Estimates for ideal, clean interfaces

ML-r²SCAN+rVV10 predicts that orthorhombic SrHfO3(010) on tetragonal BaTe3(001) has an interfacial work of separation of 0.46 J m-2. ML-r²SCAN+rVV10 gives cubic LaAlO3(110) on perovskite YCrO3(001) an interfacial work of separation of 3.65 J m-2. ML-r²SCAN+rVV10 predicts that orthorhombic SrNbO3(010) on cubic SrPd2(100) has an interfacial work of separation of 2.05 J m-2. ML-r²SCAN+rVV10 gives Fddd RuAl2(101) on Pnma LaBO3(100) an interfacial work of separation of 1.71 J m-2. ML-r²SCAN+rVV10 predicts that TaN(10-11) (P-62m) on rhombohedral LaAlO3(01-12) (remark: this method failed a lab check: work of separation) has an interfacial work of separation of 2.33 J m-2. ML-r²SCAN+rVV10 predicts that WC-type MoP(10-10) on tetragonal Fe2B(101) has an interfacial work of separation of 3.56 J m-2. ML-r²SCAN+rVV10 predicts that hexagonal TaS2(0001) on Heusler Co2FeSi(110) has an interfacial work of separation of 1.66 J m-2. ML-r²SCAN+rVV10 gives P42/mnm MnF2(100) on Pnma LaYO3(100) an interfacial work of separation of 1.45 J m-2. ML-r²SCAN+rVV10 gives cubic NbC(100) on tetragonal SnO2(100) (remark: this method failed a lab check: work of separation) an interfacial work of separation of 1.59 J m-2. ML-r²SCAN+rVV10 predicts that β-WP2(010) on hexagonal Sr(10-11) has an interfacial work of separation of 2.01 J m-2. ML-r²SCAN+rVV10 gives vacancy-ordered double perovskite Cs2ZrCl6(110) on tetragonal RuIn3(101) an interfacial work of separation of 0.48 J m-2. ML-r²SCAN+rVV10 predicts that L12 VIr3(100) on hexagonal TaB2(0001) has an interfacial work of separation of 6.72 J m-2.